# A fitted model's guesses for real and hypothetical materials (not simulated directly)

GaN channel with an a-Mg<sub>0.6</sub>Hf<sub>0.4</sub>O<sub>0.85</sub>N<sub>0.37</sub> dielectric by ML-r²SCAN with hybrid band edges (remark: a learned potential made the glass; this method failed a lab check) => electron barrier 0.96 eV
4H-SiC channel with an a-CaO dielectric by ML-r²SCAN with hybrid band edges (remark: a learned potential made the glass; this method failed a lab check) => electron barrier -0.60 eV
InGaP<sub>2</sub> channel with an a-Ti<sub>0.8</sub>Mg<sub>0.2</sub>O<sub>1.8</sub> dielectric by ML-r²SCAN with hybrid band edges (remark: a learned potential made the glass; this method failed a lab check) => electron barrier 0.78 eV
GaN channel with an a-Hf<sub>0.8</sub>Ho<sub>0.2</sub>Te<sub>1.9</sub> dielectric by ML-r²SCAN with hybrid band edges (remark: a learned potential made the glass; this method failed a lab check; 4f levels left out) => electron barrier 0.97 eV
amorphous DyNbO4 on 4H-SiC by ML-r²SCAN with hybrid band edges (remark: a learned potential made the glass; this method failed a lab check; 4f levels left out) => electron barrier -0.24 eV
1L-MoTe<sub>2</sub> channel with an a-Sc<sub>2</sub>O<sub>3</sub> dielectric by ML-r²SCAN with hybrid band edges (remark: a learned potential made the glass; this method failed a lab check) => electron barrier 2.28 eV
4H-SiC channel with an a-Dy<sub>0.9</sub>Ti<sub>0.1</sub>O<sub>1.55</sub> dielectric by ML-r²SCAN with hybrid band edges (remark: a learned potential made the glass; this method failed a lab check; 4f levels left out) => electron barrier 0.01 eV
4H-SiC channel with an a-LuO<sub>0.33</sub>N<sub>0.78</sub> dielectric by ML-r²SCAN with hybrid band edges (remark: a learned potential made the glass; this method failed a lab check) => electron barrier -0.61 eV
4H-SiC channel with an a-Hf<sub>0.9</sub>Ti<sub>0.1</sub>O<sub>2</sub> dielectric by ML-r²SCAN with hybrid band edges (remark: a learned potential made the glass; this method failed a lab check) => electron barrier 0.55 eV
1L-MoSe<sub>2</sub> channel with an a-ScYO<sub>3</sub> dielectric by ML-r²SCAN with hybrid band edges (remark: a learned potential made the glass; this method failed a lab check) => electron barrier 2.90 eV
1L-MoSe<sub>2</sub> channel with an a-Sm<sub>2</sub>O<sub>3</sub> dielectric by ML-r²SCAN with hybrid band edges (remark: a learned potential made the glass; this method failed a lab check; 4f levels left out) => electron barrier 2.79 eV
Si channel with an a-Ta<sub>0.6</sub>Y<sub>0.4</sub>O<sub>2.1</sub> dielectric by ML-r²SCAN with hybrid band edges (remark: a learned potential made the glass; this method failed a lab check) => electron barrier 1.02 eV
In<sub>2</sub>AsP channel with an a-La<sub>0.9</sub>B<sub>0.1</sub>O<sub>1.5</sub> dielectric by ML-r²SCAN with hybrid band edges (remark: a learned potential made the glass; this method failed a lab check) => electron barrier 3.04 eV
GaN channel with an a-Sr<sub>0.5</sub>Ti<sub>0.5</sub>O<sub>0.91</sub>N<sub>0.39</sub> dielectric by ML-r²SCAN with hybrid band edges (remark: a learned potential made the glass; this method failed a lab check) => electron barrier 1.31 eV
amorphous Hf2La2O7 on monolayer WS2 by ML-r²SCAN with hybrid band edges (remark: a learned potential made the glass; this method failed a lab check) => electron barrier 3.06 eV
Ge channel with an a-Zr<sub>0.9</sub>Ti<sub>0.1</sub>O<sub>2</sub> dielectric by ML-r²SCAN with hybrid band edges (remark: a learned potential made the glass; this method failed a lab check) => electron barrier 1.93 eV